formula & symmetry & functional & imaginary part of the relative permittivity at 633 nm \\
\hline
orthorhombic NbVCoRh & Pmmm & ML-DFT (r2SCAN) & 32.4 \\
PtAgSnMg & P4mm & ML-DFT (r2SCAN) & 17.7 \\
orthorhombic SrRhBAl$_5$ & Imm2 & ML-DFT (r2SCAN) & 18.8 \\
trigonal CaLaRh$_2$Ga$_2$ & P$\bar{3}$m1 & ML-DFT (r2SCAN) & 18.3 \\
La3Sb3PtAu2C3 & Amm2 & ML-DFT (r2SCAN) & 14.3 \\
GdEr14Cu2Sb21Os7 & R-3m & ML-DFT (r2SCAN) & 16.1 \\
tetragonal BaIr$_2$BP & I4mm & ML-DFT (r2SCAN) & 12.4 \\
monoclinic AgNiTa$_4$ & C2/m & ML-DFT (r2SCAN) & 24.1 \\
monoclinic Mn$_2$Ni$_3$Au$_2$ & C2/m & ML-DFT (r2SCAN) & 22.1 \\
monoclinic Sr$_4$Mg$_3$Ag$_2$ & C2/m & ML-DFT (r2SCAN) & 7.6 \\
tetragonal SrGa$_4$C$_3$ & P4/mmm & ML-DFT (r2SCAN) & 9.9 \\
monoclinic La$_4$Pt$_5$Au$_2$ & P2/m & ML-DFT (r2SCAN) & 13.3 \\
Ba3Ni4Au2 & C2/m & ML-DFT (r2SCAN) & 15.6 \\
tetragonal Nb$_2$Rh$_4$Y$_2$B & I4/mmm & ML-DFT (r2SCAN) & 21.2 \\
tetragonal Gd$_2$ScSi$_2$ & P4/mbm & ML-DFT (r2SCAN) & 16.7 \\
hexagonal BaSr$_2$Al$_6$ & P6/mmm & ML-DFT (r2SCAN) & 10.1 \\
trigonal Sc$_{12}$Al$_3$Zn$_2$Ag$_6$B & P$\bar{3}$ & ML-DFT (r2SCAN) & 14.9 \\
orthorhombic ZnInNiRu & Cmcm & ML-DFT (r2SCAN) & 18.6 \\
HfTa3Pd2 & Fmm2 & ML-DFT (r2SCAN) & 25.8 \\
orthorhombic OsZn & Cmcm & ML-DFT (r2SCAN) & 29.9 \\
tetragonal Ta$_7$Ti$_2$V$_{23}$B$_{28}$C$_3$ & I$\bar{4}$m2 & ML-DFT (r2SCAN) & 22.2 \\
Mg3La5 & Cmmm & ML-DFT (r2SCAN) & 19.3 \\
Mg2GaNi4TePd4 & I4/mmm & ML-DFT (r2SCAN) & 18.1 \\
orthorhombic Mg$_2$TiIr$_2$ & Cmmm & ML-DFT (r2SCAN) & 26.7 \\
monoclinic Ni$_7$Ir$_3$ & C2/m & ML-DFT (r2SCAN) & 28.4 \\
hexagonal V$_4$FeOC$_2$ & P$\bar{6}$m2 & ML-DFT (r2SCAN) & 26.5 \\
orthorhombic La$_3$In$_4$Pb & Cmcm & ML-DFT (r2SCAN) & 20.8 \\
orthorhombic Y$_2$RhNbGa$_4$ & Amm2 & ML-DFT (r2SCAN) & 18.6 \\
MgPd2Au2 & R3 & ML-DFT (r2SCAN) & 16.0 \\
HfGe & P213 & ML-DFT (r2SCAN) & 17.2 \\
La7Ru2In2 & Imm2 & ML-DFT (r2SCAN) & 22.3 \\
monoclinic YIrZn & C2/m & ML-DFT (r2SCAN) & 19.7 \\